Co6Ni3Sn2Ge (Imm2), Co migration by the interstitial mechanism, path: the easiest by ML-r²SCAN on a learned potential's paths => barrier height for migration 0.53 eV
O6PtTa2 (No. 15), V_O migration, ion charge: -2, path: the easiest by ML-HSE06 on a learned potential's paths => barrier height for migration 1.20 eV
SSe7Zn8 (No. 216), V_Zn migration, ion charge: 2, path: the easiest by ML-r²SCAN on a learned potential's paths => barrier height for migration 1.19 eV
AgBi2O6Rh (No. 146), V_Ag migration, ion charge: 2, path: the easiest by ML-HSE06 on a learned potential's paths => barrier height for migration 0.88 eV
Ba2CrN4Sr (No. 70), V_Sr migration, ion charge: 2, path: the easiest by ML-HSE06 on a learned potential's paths => barrier height for migration 1.98 eV
LaGaO3 (Pnma), La migration by the vacancy mechanism, charge: 2, path: the easiest by ML-r²SCAN on a learned potential's paths => barrier height for migration 3.61 eV
C16H12N3O4Re (No. 2), V_H migration, ion charge: 2, path: the easiest by ML-r²SCAN on a learned potential's paths => barrier height for migration 0.85 eV
GaN10Ti5Y4 (No. 187), V_N migration, path: the easiest by ML-r²SCAN on a learned potential's paths => barrier height for migration 2.25 eV
Zr4SiAs (P4/mcc), Zr migration by the interstitial mechanism, path: the easiest by ML-r²SCAN on a learned potential's paths => barrier height for migration 0.51 eV
Bi2CaGaO6 (No. 146), V_O migration, ion charge: -2, path: the easiest by ML-r²SCAN on a learned potential's paths => barrier height for migration 0.76 eV
CdMg3Se6Ti (No. 2), Cd hopping between interstitial positions, ion charge: 2, path: the easiest by ML-r²SCAN on a learned potential's paths => barrier height for migration 0.47 eV
Li8TaNb7O24 (R3), Li migration by the vacancy mechanism, charge: 1, path: the easiest by ML-r²SCAN on a learned potential's paths => barrier height for migration 1.29 eV